Crystal	Symmetry	System	Functional	Remark	Result
I4/mmm Pt2Si(101) on P-3m1 MgAl2C2(0001)	-	-	ML-r²SCAN+rVV10 with HSE06 band edges	this method failed a lab check	n-type SBH 1.99 eV
Ti3Pd	Pm-3n	Pd–Ti exchange defect, charge: 0	ML-r2SCAN meta-GGA	-	formation energy of a close antisite pair 0.88 eV
rock salt-type KCl(110)–Os(0001) interface	-	-	ML-r²SCAN+rVV10	this method failed a lab check	interfacial cleavage energy 0.51 J m⁻²
Fm-3m Pt(110)/C2/m MgV2O6(201) contact	-	-	ML-r²SCAN+rVV10 with HSE06 band edges	this method failed a lab check	n-type SBH 0.70 eV
PrCuAl	P-62m	-	ML-r2SCAN meta-GGA	4f levels left out	predicted E_g 0.00 eV
AgC3ON4H	P-4m2	-	ML-r2SCAN meta-GGA	-	bulk modulus B 38.0 GPa
rock salt-type KCl(001)–CuPd(110) interface	-	-	ML-r²SCAN+rVV10	this method failed a lab check	interfacial cleavage energy 0.52 J m⁻²
a-P–B–Si–O (13.8 at.% P, 10.5 at.% B, 8.5 at.% Si and 67.2 at.% O)	-	-	ML-r2SCAN meta-GGA	a learned potential made the glass	low-frequency dielectric constant 4.23
a-Si–B–Ba–O (29.1 at.% Si, 3.5 at.% B, 2.1 at.% Ba and 65.4 at.% O)	-	-	ML-r²SCAN+rVV10	a learned potential made the glass	Young modulus 56 GPa
fluorite-type SrF2(110)–Al(111) interface	-	-	ML-r²SCAN+rVV10 with HSE06 band edges	-	n-type SBH 2.62 eV
a-GeAsPSe (atomic ratio Ge:As:P:Se = 3:56:7:34)	-	-	ML-r²SCAN+rVV10	a learned potential made the glass	dens. 4.44 g/cm^3
a-La–Si–Y–O (19.2 at.% La, 15.2 at.% Si, 2.6 at.% Y and 63 at.% O)	-	-	ML-r2SCAN meta-GGA	a learned potential made the glass	energy of formation (E_form) -3.45 eV/atom
InAlAs (81.25% In)/InAlSb (18.75% In) interface, pseudomorphic on InAs(110)	-	-	ML-HSE06 with spin–orbit coupling	this method failed a lab check	CBO (In0.1875Al0.8125Sb relative to In0.8125Al0.1875As) 1.11 eV
C26H38N6Ni	C2/m	temperature: 300	ML-r2SCAN meta-GGA	-	isotopically pure average lattice thermal conductivity at 300 K (r2SCAN, BTE) 1.54 W/m-K
K6CoSe4	P63mc	(10-10) surface, from the bulk band edges	ML-r²SCAN+rVV10	-	ionisation energy 2.50 eV
Ni(110)–monolayer ZrS2 interface	-	-	ML-r²SCAN+rVV10	-	unrelaxed interfacial cleavage energy 2.09 J m⁻²
C14H12CdN6O2S2	P2_1/c	-	ML-HSE06 hybrid DFT	-	predicted E_g 3.79 eV
Cr3Au on top of HfO2, with 7 O/nm² at the interface	-	-	ML-r2SCAN meta-GGA	a learned potential made the glass	work of separation with slabs frozen at the interface geometry 2.64 J m⁻²
Fe(110)–monolayer HfS2 interface	-	-	ML-r²SCAN+rVV10 with HSE06 band edges	this method failed a lab check	n-type SBH 0.35 eV
K2NaIrBr6	P-3m1	-	ML-HSE06 hybrid DFT	-	predicted E_g 3.02 eV
ScZnAl2	P4/mmm	-	ML-r2SCAN meta-GGA	-	heat of formation -0.45 eV/atom
amorphous Si74Al21Zr5 oxide	-	-	ML-r²SCAN+rVV10	a learned potential made the glass	formation energy relative to the pure elements -3.02 eV/atom
Pm-3m SmRh(111) on P63/mmc WS2(0001)	-	-	ML-r²SCAN+rVV10	this method failed a lab check	work of separation (WoS) 1.22 J m⁻²
amorphous Se46La45Pt9 oxynitride with 34% N	-	-	ML-r2SCAN meta-GGA	a learned potential made the glass	energy of formation (E_form) -1.99 eV/atom
Mo3SF7	Pc	at 300 K	ML-r²SCAN+rVV10	-	lattice thermal conductivity κ_l in the absence of isotopic disorder 4.6 W/m-K
Cu2Se3	C2	(100) face	ML-r²SCAN+rVV10	-	surface formation energy 0.34 J m⁻²
Bi3RuI3	P2_1/m	-	ML-HSE06 hybrid DFT	-	predicted E_g 0.79 eV
Ta5Nb3Fe	I4/mmm	-	ML-r²SCAN+rVV10	-	bulk modulus B 193 GPa
Ca2Ti3O8	C2/m	Cr on Ti's site	ML-HSE06 hybrid DFT	further charges may be stable	(+/0) level relative to the valence band maximum 1.49 eV
BaCo2O4	Pmmn	-	ML-HSE06 hybrid DFT	-	predicted E_g 3.74 eV
Y16Si31P	Fmm2	-	ML-HSE06 hybrid DFT	-	predicted E_g 0.00 eV
Hf3Pb on top of Al2O3	-	-	ML-r2SCAN meta-GGA	a learned potential made the glass	work of separation with slabs frozen at the interface geometry 1.54 J m⁻²